Estimates, from a fitted model

Columns: ML-estimated relative permittivity; ML-estimated tensile modulus [GPa]
Na2EuNbS6 | 12.5, 43.2
MgTa2TiO8 | 27.5, 227
Br2EuO6Si2 | 6.7, 59
Li3SbB0.0531S0.0059O4.089 | 10.5, 134
Ca2MgGe2O7 | 12.8, 65
LiTaTe3 | 23.4, 37.4
Sr1.99Cu0.01MnMoO6 | 30.2, 153
Ba2Cu(ClO)2 | 9.5, 76
Co2S3O8 | 6.7, 57
Ga3.6Fe8.4SnO20 [I23] | 19.6, 186
YbZnO3 | 18.0, 159
Mn3CdBr8 | 7.3, 24.2
NdIrI5O16 [P21/c] | 9.9, 49.9
Ba2Cu(BrO)2 | 8.9, 62
Ba1.8Ce0.016YNbCu0.2O6.032 | 28.3, 184
Li6.49PS4O1.25Br0.51 | 7.8, 55
SrAg2Ru2O7 | 18.0, 97
Ba2MgTi2O7 | 21.9, 141
Ti(CrO4)2 [C2/c] | 13.8, 76
La2Ti2GeO9 | 31.8, 161
K3YAs2O8 | 9.7, 69
Pr2MnCoO6 | 18.1, 169
SrEuTiGaO6 | 40.7, 224
ErTiSbO6 | 19.1, 206
Bi0.1Yb0.9VO4 | 14.0, 142
Rb4AlSbO6 | 9.1, 63
BaMg0.11Nb0.89O3 | 38.3, 200
C2O2NCl | 3.06, 11.3
Ti2NiO5 [Cmcm] | 19.5, 213
Te0.9S0.1 | 36.7, 39.4
CdDy2F11Li3 | 8.5, 79
Sr5Ta1.32Nb2.68O15 [P-3m1] | 39.0, 168